Rough figures, taken from calculations and perturbed at random.

The short answer is that the approximate HSE06 Eb for neutral defects (isolated defects minus complex) for a pair made of a C dopant on an O site and a Cl dopant on an O site (C_O–Cl_O) in β-gallium oxide (C2/m, No. 12) is 1.09 eV.
Within the approximate r2SCAN approximation, the average segregation energy per defect for a (11-24) boundary between ruthenium grains with interstitial boron impurities in cavities 1 and 2 takes the value about -2.50 eV.
The approximate HSE06 data give the dopant segregation energy (interface minus Si bulk) for GaP on Si(001) with Se incorporated on Si sites at the interface (1.69×10¹⁴ per cm²) as about -0.2 eV.
In the approximate r2SCAN description of Fe migration by the interstitial mechanism in SnO (P4/nmm, tetragonal, charge +1, unpaired electrons: 3), the migration energy barrier Em parallel to the (0 0 1) plane is 0.86 eV.
For a system consisting of the interface of InAlAs (In content 18.75%) with Ge, (110) orientation, at the in-plane lattice constant of GaAs, the approximate HSE06 + spin-orbit coupling barrier height for holes going from In0.1875Al0.8125As to Ge is -1.10 eV.
Result for Al on Y's site next to Hf on Y's site in cubic Y2O3 (Ia-3), approximate PBE0 level, acceptor ionization energy (-1/0): 5.62 eV.
As for interstitial oxygen at the interface of Si0.5Ge0.5 grown on (001)-oriented germanium (1.55×10¹⁴ per cm²) (remark: the alloy is an ordered stand-in), the dopant segregation energy (interface minus Ge bulk) with approximate HSE06 comes out at -1.7 eV.
The activation energy for diffusion obtained with approximate r2SCAN for Au migration by the vacancy mechanism in Ir (Fm-3m, fcc, on Ir's site, paired with a vacancy of Ir) is about 4.03 eV.
[approximate r2SCAN] The highest saddle-point energy for solute jumps for vacancy-assisted diffusion of substitutional W on Ti sites in titanium nitride is 4.31 eV.
The approximate HSE06 data give the highest saddle-point energy for solute jumps for vacancy-assisted diffusion of substitutional Al on Si sites in 3C-silicon carbide (F-43m, No. 216, charge state -1) (remark: The program warned of excitonic_instability at the lowest form or on the highest hop, so an electronic state may not be the lowest; At the highest saddle the closed shell isn't the lowest electronic state; If the spin changes on the way, to 2 unpaired electrons, the barrier in r2SCAN could be as low as 4.79 eV; If the spin changes on the way, to 2 unpaired electrons, the barrier in HSE06 could be as low as 5.42 eV) as 5.1 eV.
The table lists the approximate dielectric-dependent hybrid + spin-orbit coupling barrier height for holes going from β-Al0.5Ga1.5O3 to β-Al0.75In0.25GaO3 for the interface of β-(Al0.25Ga0.75)2O3 with β-Al0.75In0.25GaO3, (001) orientation, at the in-plane lattice constant of β-Ga2O3 (remark: this method failed a lab check: barrier for holes) as 0.25 eV.
For Ga on Mg's site next to interstitial H in MgO (Fm-3m), the approximate HSE06 Eb for neutral defects (isolated defects minus complex) is about 2.8 eV.
Note on Sn on Hf's site next to interstitial O in monoclinic HfO2 (P21/c): metastable acceptor ionization energy (-1/0) with approximate HSE06 is 3.20 eV.
